Rough figures, taken from calculations and perturbed at random

[approximate r2SCAN] Sc2O3 [Ia-3], sulfur migration by the interstitial mechanism, bixbyite, charge -2 (remark: In r2SCAN a form with the displaced host atom further from the guest, or the host further rearranged, lies up to 1.1 eV below the lowest compact form): migration barrier (in all three dimensions) = 1.88 eV
[approximate HSE06] GeO2, Hf_Ge with a neighbouring V_Ge in the -4 charge state, rutile: energy barrier for diffusion (excluding formation) (along [1 1 0]) = 3.21 eV